A fitted model's guesses for possibly hypothetical materials (not first-principles results).

Compound & Symmetry & System & Method & Remark & Result \\
\hline
hexagonal Hf & P6/mmm & single scandium impurity atom & ML-r2SCAN & - & E$_{sol}$ relative to the pure solute element 0.03 eV \\
monoclinic CrCu$_3$F$_8$ & C2 & - & ML-r²SCAN+U+rVV10 & - & heat of formation -2.04 eV per atom \\
rhombohedral Li$_3$SiSe$_2$(0001) & R$\bar{3}$m & - & ML-r2SCAN & - & valence band maximum below the vacuum level 3.59 eV \\
monoclinic FeMnCoO$_6$ & C2/c & - & ML-r²SCAN+U & - & heat of formation -1.36 eV per atom \\
orthorhombic Al$_2$ZnMgBa & Imm2 & - & ML-r2SCAN & - & shear elastic modulus 33.1 GPa \\
tetragonal TiGa$_2$SiPdS$_9$ & P4$_1$22 & - & ML-r²SCAN+rVV10 & - & heat of formation -0.79 eV per atom \\
orthorhombic C$_6$F$_4$Br$_2$As$_2$Ni & Pnma & - & ML-r²SCAN+rVV10 & - & effective mass (holes) 2.67 m₀ \\
Cd$_{0.25}$Mg$_{0.75}$S$_{0.375}$Se$_{0.3125}$Te$_{0.3125}$/InAs interface (substrate: GaSb(110)) & - & - & ML-HSE06 with spin–orbit coupling & this method failed a lab check & conduction-band edge of InAs above that of Cd$_{0.25}$Mg$_{0.75}$S$_{0.375}$Se$_{0.3125}$Te$_{0.3125}$ -1.05 eV \\
ZrAg in contact with AlN(0001) & - & - & ML-r2SCAN & - & interface energy 1.79 J m⁻² \\
monoclinic Y$_2$CeRb$_3$S$_6$ & C2/m & - & ML-r²SCAN+rVV10 & - & shear elastic modulus 28.4 GPa \\
cubic Zn$_2$Pd(331) & Fd$\bar{3}$m & - & ML-RPBE & - & CH$_3$ adsorption energy (RPBE) 1.08 eV \\
Hf3GeCN6 & Pna21 & - & ML-r2SCAN & - & direction-averaged phonon thermal conductivity of the isotopically pure crystal at room temperature from the Boltzmann transport equation with r2SCAN 3.9 W m-1 K-1 \\
CaSnO$_3$/NaSbO$_3$ interface (substrate: SrTiO$_3$(001)) & - & - & an ML model of a dielectric-dependent hybrid with spin–orbit coupling & this method failed a lab check & conduction-band edge of NaSbO$_3$ above that of CaSnO$_3$ -1.99 eV \\
TaCo$_2$Ga in contact with GaAs(100) & - & - & ML-r2SCAN & - & interface energy 1.68 J m⁻² \\
orthorhombic C$_4$Se$_9$ & Pca2$_1$ & Se vacancy, growth conditions giving the lowest defect formation energy & ML-r²SCAN+rVV10 with HSE06 band edges & further charges may be stable & formation energy ΔE$_f$ with the Fermi level at the center of the bandgap 0.96 eV \\
triclinic SnZrCa$_{10}$H$_{16}$N$_8$(1$\bar{1}$0) & P$\bar{1}$ & - & ML-r2SCAN & - & valence band maximum below the vacuum level 3.32 eV \\
In$_{0.3125}$Al$_{0.6875}$As$_{0.375}$P$_{0.625}$/In$_{0.3125}$Al$_{0.6875}$As$_{0.1875}$P$_{0.8125}$ interface (substrate: GaAs(001)) & - & - & ML-HSE06 with spin–orbit coupling & this method failed a lab check & valence-band edge of In$_{0.3125}$Al$_{0.6875}$As$_{0.375}$P$_{0.625}$ above that of In$_{0.3125}$Al$_{0.6875}$As$_{0.1875}$P$_{0.8125}$ 0.10 eV \\
orthorhombic TcZrGd$_3$N$_3$O$_{16}$ & Cmmm & - & ML-r²SCAN+rVV10 & without LO-TO splitting & highest Γ-point phonon frequency 1346 cm^-1 \\
non-crystalline Al$_{25.4}$Si$_{14.3}$O$_{47.7}$N$_{12.7}$ & - & - & ML-r²SCAN with HSE06's shift & a learned potential made the glass; this method failed a lab check & predicted E$_g$ (Tauc) 5.40 eV \\
Nb$_3$Au in contact with diamond(111) & - & - & ML-r²SCAN with HSE06 band edges & this method failed a lab check & n-type barrier height 3.96 eV \\
trigonal Nb$_2$YbBa$_3$O$_9$(0001) & P$\bar{3}$m1 & - & ML-r2SCAN & - & work function Φ 2.18 eV \\
non-crystalline Si$_{28.2}$La$_{2.5}$Sr$_{2.8}$Ti$_{1.8}$O$_{61.5}$N$_{3.2}$ & - & - & an ML model of a learned potential & - & mass per unit volume 2.75 g/cm3 \\
LaAl0.75Sc0.25O3/Ca0.5Pb0.5Sn0.75Ge0.25O3 on K0.5Na0.5NbO3(001) & - & - & an ML model of a dielectric-dependent hybrid with spin–orbit coupling & this method failed a lab check & valence-band edge of LaAl$_{0.75}$Sc$_{0.25}$O$_3$ above that of Ca$_{0.5}$Pb$_{0.5}$Sn$_{0.75}$Ge$_{0.25}$O$_3$ -0.74 eV \\
orthorhombic Si$_2$O$_7$S & Pmn2$_1$ & - & ML-r²SCAN and r²SCAN+rVV10 & - & static k value 4.13 \\